Surrogate-model predictions

With estimated HSE06, we obtain for Fe on the Zr site beside Al substituting for Zr in HfZrO4 (Pc) (an ordered alloy) a complex binding energy for total charge -3 of -0.08 eV. Calculations on Hf on the O site paired with interstitial Cu in monoclinic HfO2 with ML-estimated HSE06 yield a defect-pair binding energy for Hf_O(+1) + Cu_i(+1) → Hf_O–Cu_i(+2) of 0.83 eV.